Machine-learning estimates, not calculations

crystalline InGaZnO4, with Ga and Zn ordered in rows, complex of an Al_In substitution and interstitial F by estimated HSE06 => pair binding energy at total charge 0 0.46 eV
rutile SnO2, Ca on Sn's site next to Li on Sn's site by surrogate HSE06 => complex binding energy with E_F at the valence band's top 1.73 eV
polar orthorhombic HfO2, complex of S at an O site and an extra, interstitial Li atom by ML-predicted HSE06 => binding energy of the pair in charge state +5 -0.33 eV
diamond-cubic Ge (Fd-3m), C on Ge's site next to Sb on Ge's site by ML-predicted HSE06 => binding energy for all-neutral constituents 0.06 eV
alpha-Al2O3, nearest-neighbor pair of an Al interstitial and a Br atom occupying an O site by estimated HSE06 => complex binding energy, Br_O(+1) + Al_i(+3) → Br_O–Al_i(+4) -0.9 eV
orthorhombic Si2N2O, C substituting for Si next to S replacing an O atom by ML-estimated HSE06 => pair binding energy at total charge +2 1.95 eV
HfZrO4 (Pc), complex of an indium atom occupying a zirconium site and a vacancy on the zirconium site, an ordered alloy by ML-HSE06 => energy gain upon In_Zr(-1) + v_Zr(-4) → In_Zr–v_Zr(-5) -0.41 eV
2H-MoS2, Cl interstitial beside a Be atom at an interstitial site by estimated HSE06 => charge-conserving binding energy for Be_i(0) + Cl_i(0) → Be_i–Cl_i(0) 1.02 eV
hexagonal La2O3 (P-3m1), nearest-neighbor pair of a Ti atom occupying a La site and Ga in place of one La atom by ML-predicted HSE06 => binding energy, neutral complex from neutral partners 0.2 eV
α-quartz SiO2, Te_O substitutional defect next to Al substituting for Si by ML-HSE06 => binding energy in the neutral charge state 2.55 eV
3C-SiC, P on Si's site next to Se on C's site by ML-estimated HSE06 => binding energy with the Fermi level at the valence band's top -1.38 eV
bulk 2H-WS2, Li occupying one W site immediately neighbouring a single Nb atom replacing W by ML-predicted HSE06 => binding energy (positive if they attract) (Li_W(-1) + Nb_W(-1) → Li_W–Nb_W(-2)) -0.22 eV
bixbyite In2O3, nearest-neighbor pair of substitutional Zn on the In sublattice and La on the In site by surrogate HSE06 => binding energy for all-neutral constituents 0.43 eV
beta-Si3N4 (P63/m), one Be atom in place of a host Si atom in the first coordination shell of an extra O atom between lattice sites by estimated HSE06 => E_B (neutral) 1.7 eV
zinc-blende CdTe, nearest-neighbor pair of a Cd vacancy and Mg substituting for Cd by ML-HSE06 => energy released by the reaction Mg_Cd(0) + v_Cd(-2) → Mg_Cd–v_Cd(-2) 0.04 eV
rhombohedral LaAlO3, As_Al-Sn_La complex by ML-estimated HSE06 => pair binding energy at total charge +1 0.37 eV